tetragonal Tl$_2$PdO$_4$ (thallium palladium oxide) in No. 123, (110) facet / ML-r²SCAN+rVV10 / surface energy 0.8 J/m2